Crystal  Space group  Case  Functional  Remark  Result
ZnAl2S4  Fd-3m  Si on Al's site  ML-HSE06  further charges may be stable  ε(0/1+) − E_v 2.68 eV
Ba5Sb4  Cmce  -  ML-r2SCAN and r2SCAN+rVV10  -  optical dielectric constant 9.8
hexagonal BaIn5  P6/mmm, hexagonal  -  ML-PBEsol  -  E_f -0.32 eV atom⁻¹
MgInAlO4  P4122  -  ML-DD-r2SCANH with spin-orbit coupling  -  estimated E_gap 6.00 eV
Ce2Mn3Pd9As7  P-6  -  ML-r2SCAN  -  free-carrier plasma frequency 1.75 eV
cubic Mg8S7Se  Im-3m, cubic  (2 1 0)-oriented surface, from the bulk band edges  ML-r2SCAN  -  ionization energy 5.68 eV
cubic Hg4Mo3O20Te3Tl6  P213, cubic  (2 1 0)-oriented surface  ML-r2SCAN  -  ionization energy 5.92 eV
Ag  Fm-3m  dilute Zr solute  ML-r2SCAN  -  heat of solution ΔH_sol from the pure element 0.39 eV
BL TaVSe3  -  -  ML-r2SCAN+rVV10  this method failed a lab check  reversible work of separation per unit interface area 0.339 J m⁻²
rhombohedral AlS3Si  R-3, rhombohedral  (0001)-oriented surface  ML-r2SCAN+rVV10  -  ionization energy 6.54 eV
Ag2CaSiS4  Pc  (010) surface  ML-r2SCAN  -  ionization energy 5.74 eV
monoclinic ClCrHg3HoO11Te2  P21, monoclinic  -  ML-r2SCAN+rVV10  -  hole effective mass 9.1 m₀
IrSn/c-BN(110)  -  -  ML-r2SCAN  -  specific interfacial energy 3.75 J m⁻²
interface between Al(111) and ZrO2(110) (polar orthorhombic hafnia type)  -  -  ML-r2SCAN+rVV10  this method failed a lab check  interfacial cleavage energy 1.45 J m⁻²
Zn3Au/a-HfO2, with 2 interfacial O atoms per nm²  -  -  ML-r2SCAN  a learned potential made the glass; this method failed a lab check  EWF 4.37 eV
PtAs2(100)/hexagonal BN(0001) stack  -  -  ML-r2SCAN+rVV10 with HSE06 band edges  -  valence-band offset (PtAs2 minus BN) 1.33 eV
β-Ga1.5Al0.5O3/β-Al1.25In0.25Ga0.5O3 heterostructure, pseudomorphic on β-Al0.5In0.25Ga1.25O3(010)  -  -  an ML model of a dielectric-dependent hybrid + SOC  this method failed a lab check  valence-band offset (β-Al0.5Ga1.5O3 minus β-Al1.25In0.25Ga0.5O3) 0.23 eV
CaTi0.5Sn0.5O3/PbTiO3 heterostructure, pseudomorphic on Ca0.5Pb0.5Sn0.5Ti0.5O3(001)  -  -  an ML model of a dielectric-dependent hybrid + SOC  this method failed a lab check  valence-band offset (CaSn0.5Ti0.5O3 minus PbTiO3) -1.63 eV
Zr5Si3/4H-SiC(0001)  -  -  ML-r2SCAN with HSE06 band edges  this method failed a lab check  Schottky barrier to the conduction band 0.98 eV
GaSb0.3125As0.6875/AlSb0.3125As0.6875 heterostructure, pseudomorphic on Ge(110)  -  -  ML-HSE06 + SOC  this method failed a lab check  valence-band offset (GaAs0.6875Sb0.3125 minus AlAs0.6875Sb0.3125) 0.45 eV
arsenene monolayer contacted by Pb(110)  -  -  ML-r2SCAN+rVV10 with HSE06 band edges  this method failed a lab check  Schottky barrier to the conduction band 0.57 eV
BaCu2O2(101)/rhombohedral LaAlO3(01-12) stack  -  -  ML-r2SCAN+rVV10 with HSE06 band edges  -  valence-band offset (BaCu2O2 minus LaAlO3) 1.00 eV
Im-3m Mo(110) on Pnma LaBO3(100)  -  -  ML-r2SCAN+rVV10 with HSE06 band edges  this method failed a lab check  Schottky barrier to the conduction band 2.38 eV
hexagonal AlN31PTi26  P-6m2, hexagonal  (0001)-oriented surface  ML-LDA  -  γ_surf 1.26 J m⁻²
tetragonal Al2Se2Te  I41md, tetragonal  (3 1 0)-oriented surface  ML-r2SCAN  -  ionization energy 5.57 eV
rhombohedral Ba2GaO6Ta  R-3m, rhombohedral  -  ML-r2SCAN  without LO-TO splitting  highest-frequency Γ mode without LO–TO splitting 818 cm-1
Pnma SrHfO3(010) on C2221 BaNb2O6(021)  -  -  ML-r2SCAN+rVV10 with HSE06 band edges  -  valence-band offset (SrHfO3 minus BaNb2O6) 0.56 eV
orthorhombic Al2La6Sn  Immm, orthorhombic  -  ML-r2SCAN  -  free-carrier plasma frequency 1.48 eV
Ga0.375Al0.625As/Cd0.3125Zn0.6875S heterostructure, pseudomorphic on GaAs(110)  -  -  ML-HSE06 + SOC  this method failed a lab check  conduction-band offset (Zn0.6875Cd0.3125S minus Al0.625Ga0.375As) -0.59 eV
LiAl3As2Te2  P-4m2  (112) surface  ML-r2SCAN  -  γ_surf 0.56 J m⁻²
orthorhombic Li4Se4Sn  Pnma, orthorhombic  -  ML-r2SCAN  -  optical dielectric constant 4.85
hexagonal AlBiIr4S2  P63/mmc, hexagonal  -  ML-r2SCAN, quasi-harmonic to first order  -  r²SCAN orientation-averaged coefficient of linear thermal expansion at 300 K 9.0 ppm/K